| crystal | method | remark | n-type SBH [eV] |
|---|---|---|---|
| Bi₂Te₃ monolayer/CuZn (110) interface | ML-r²SCAN+rVV10 with HSE06 band edges | this method failed a lab check | -0.78 |
| WSe₂ monolayer/Ti₃C₂Cl₂ interface | ML-r²SCAN+rVV10 with HSE06 band edges | this method failed a lab check | 1.14 |
| GeSe monolayer/Co (0001) interface | ML-r²SCAN+rVV10 with HSE06 band edges | this method failed a lab check | 0.98 |
| phosphorene monolayer/Re (0001) interface | ML-r²SCAN+rVV10 with HSE06 band edges | this method failed a lab check | 0.54 |
| ZrSe₂ monolayer/Nb (110) interface | ML-r²SCAN+rVV10 with HSE06 band edges | this method failed a lab check | 0.35 |
| monolayer SnS on Pd(100) | ML-r²SCAN+rVV10 with HSE06 band edges | this method failed a lab check | 0.84 |
| PdS₂ monolayer/AuAl₂ (111) interface | ML-r²SCAN+rVV10 with HSE06 band edges | this method failed a lab check | 0.65 |
| h-BN monolayer/As (0001) interface | ML-r²SCAN+rVV10 with HSE06 band edges | this method failed a lab check | 3.28 |